Values estimated by a neural network (not calculations).

[ML-r2SCAN+rVV10] monolayer PtTe2 on Ti2CCl2: unrelaxed W_sep = 0.22 J/m^2
[ML-r2SCAN meta-GGA] Na3Cu2F4 (R-3m), (0001) surface: surface energy per unit area = 0.32 J/m^2